All values below are estimates from a machine-learned model of what the named method would give, not calculations or measurements. Some random noise has been added.

Our surrogate r2SCAN estimate of the impurity-modified work of separation for the CuPd(110)/rhombohedral perovskite-type LaAlO3(10-14) stack with 11.1 atoms of Cl per square nanometre between the layers (remark: not checked against measurements) is 0.5 J/m².
When B-ended aluminium diboride-type NbB2(0001) coated with Rh(001), with 0.38 ML of Cl at the boundary (remark: not checked against measurements) is treated with surrogate r2SCAN, the interfacial work of separation (both surfaces relaxed, impurity retained by the one that binds it more strongly) is about 1.2 J/m².
At the surrogate HSE06 level, the binding energy for a pair of adjacent defects in ZnS (F-43m) comprising the W_i defect and Se substituting for S (remark: all defects neutral) is 0.7 eV.
Applied to Tl(0001) in contact with rock salt-type TiC(001) across an interface containing N at a dose of 1.1e15 cm^-2 (remark: this method has passed no lab check, and failed one on pairs that react), surrogate r2SCAN+rVV10 gives the work of separation as 0.7 J/m².
For the defect formed when a single P vacancy captures an extra Ta atom between lattice sites in zinc-blende GaP, the binding energy (cost of moving the two defects far apart, all species neutral) at the surrogate HSE06 level of theory is 2.86 eV.
Density functional theory with surrogate HSE06 puts the pairing energy (isolated neutral defects minus neutral pair, positive if bound) for a single Mg atom replacing Mo as a nearest neighbour of Ga on the Mo sublattice in MoS2 (P63/mmc) at about 0.6 eV.
For reference, the surrogate r2SCAN segregation energy for a single Co interstitial at the junction of Hf and Si(001) (remark: an idealized interface) is -2.9 eV.
For the complex binding energy (sum of the two neutral formation energies minus that of the neutral pair) for the 1NN complex of the Be_Te substitutional defect with the Ti adatom in monolayer MoTe2, the surrogate HSE06 value is 0.23 eV.
The short answer is that the surrogate r2SCAN work of adhesion (energy per area to part the interface into relaxed surfaces, leaving the impurity where the energy is lower) for Sb(0001) bonded to cubic perovskite-type KMgF3(110) with 5.3 atoms of B per square nanometre in between (remark: not checked against measurements) is about 0.1 J/m².
The short answer is that the surrogate r2SCAN segregation energy (negative when the best interface site is more stable than a site inside the semiconductor) for Sb occupying one Si site at the SiGe(110) face beneath a layer of Nb3Rh (relaxed from COD 1538197) (remark: an idealized interface) is about -1.6 eV.
For the 1NN complex of a single Pt atom replacing Si with one F atom in an interstitial position in Si (Fd-3m), the surrogate HSE06 pair binding energy (energy of the isolated neutral defects minus that of the neutral pair) is 1.1 eV.
